Rough figures, taken from calculations and perturbed at random.

For Ta migration by the interstitial mechanism in HfSiO4 (I41/amd, zircon-type, charge +5), approximate r2SCAN gives the upper bound on the 3D migration barrier as 2.07 eV.
For the upper bound on the 3D migration barrier for diffusion of the Cl_S-V_S complex in bulk 2H-MoS2 (P63/mmc, q = +1) (remark: In r2SCAN, at the highest saddle, a mostly empty level lies below the host's valence edge, so the defect may not quite hold this charge there), the approximate r2SCAN value is about 3.98 eV.
We consider interstitial carbon diffusion in β-Ga2O3 (C2/m, q = 0), for which the approximate r2SCAN upper bound on the 3D migration barrier is 2.56 eV.
We consider interstitial arsenic diffusion in ZnO (q = +3) (remark: In r2SCAN a form with the displaced host atom further from the guest, or the host further rearranged, lies up to 0.4 eV below the lowest compact form), for which the approximate r2SCAN upper bound on the 3D migration barrier is about 0.76 eV.
Here the upper bound on the 3D migration barrier for diffusion of the Nb_Hf-V_Hf complex in monoclinic HfO2 (P21/c, q = -3) is given by approximate r2SCAN as 3.82 eV.
For the upper bound on the 3D migration barrier for interstitial hafnium diffusion in AlN (q = +2), the approximate r2SCAN value is about 2.62 eV.
Evaluating the upper bound on the 3D migration barrier for interstitial sodium diffusion in orthorhombic YF3 (Pnma, q = +1) with approximate r2SCAN gives 2.0 eV.
The predicted two-dimensional migration barrier ΔE_m in the (2 0 1) plane (upper limit) for diffusion of the F_O-V_O complex in θ-Al2O3 (C2/m, q = +1) (remark: At the highest saddle the closed shell isn't the lowest electronic state), using approximate r2SCAN, is about 4.9 eV.
With the approximate r2SCAN functional, the upper bound on the 3D migration barrier for vanadium migration by the interstitial mechanism in SiC (P63mc, 4H, charge +2, unpaired electrons: 3) works out to about 4.3 eV.
For interstitial magnesium diffusion in zircon-type HfSiO4 (I41/amd, q = +2), the approximate r2SCAN upper bound on the 3D migration barrier is 1.89 eV.
Evaluating the upper bound on the 3D migration barrier for diffusion of the N_O-V_O complex in rhombohedral LiTaO3 (R3c, q = +1) with approximate r2SCAN gives about 1.8 eV.
Q: What is the approximate r2SCAN upper bound on the 3D migration barrier for interstitial carbon diffusion in orthorhombic YF3 (Pnma, q = -2, unpaired electrons: 2)? A: about 1.15 eV.
In the case of interstitial silicon diffusion in AlN (q = 0), the upper bound on the 3D migration barrier from approximate r2SCAN is 1.7 eV.
